Machine-learning estimates, not calculations

Calculations on I4/mmm Pt2Si(101) grown on R-3m LiPb(11-20) with ML-r2SCAN+rVV10 yield a work of separation of 2 J/m².
With ML-r2SCAN+rVV10, we obtain for R-3m KErS2(10-14) grown on F-43m ZnSe(110) a work of separation of 0.5 J/m².
With ML-r2SCAN+rVV10, we obtain for F-43m BAs(100) grown on Fm-3m LaP(100) a work of separation of 1.3 J/m².
With ML-r2SCAN+rVV10, we obtain for Pnnm CrB4(101) grown on Pnma CaTiO3(010) (remark: this method failed a lab check: work of separation) a work of separation of 1.7 J/m².
Calculations on F-43m NbFeSb(110) grown on P63/mmc BaAgSb(10-10) with ML-r2SCAN+rVV10 yield a work of separation of 1.1 J/m².
With ML-r2SCAN+rVV10, we obtain for I4/mmm Pa(110) grown on Cmcm TiSi2(001) a work of separation of 3.5 J/m².
Calculations on P63/mmc Cr2AlC(0001) on P63mc CdS(0001)A with ML-r2SCAN+rVV10 (remark: this method failed a lab check: work of separation) yield a work of separation of 2.7 J/m².
Calculations on P-1 HfZrO4(001) [baddeleyite (001)] grown on P41212 SiO2(001) with ML-r2SCAN+rVV10 yield a work of separation of 3.1 J/m².
With ML-r2SCAN+rVV10, we obtain for Pnma Na2S5(110) grown on Pnma LaScO3(001) a work of separation of 0.7 J/m².
With ML-r2SCAN+rVV10, we obtain for Mg(0001) deposited on B-ended aluminium diboride-structured ScB2(0001) (remark: this method has passed no lab check, and failed one on pairs that react) a work of separation of 4.1 J/m².
Calculations on Zn(0001) deposited on orthorhombic perovskite-structured LaGaO3(010) with ML-r2SCAN+rVV10 (remark: this method failed a lab check: a work of adhesion's change between two substrates) yield a work of separation of 1.5 J/m².
Calculations on P6/mmm AlB2(10-11) grown on P-43n Ag3PO4(110) with ML-r2SCAN+rVV10 (remark: this method failed a lab check: work of separation) yield a work of separation of 2.1 J/m².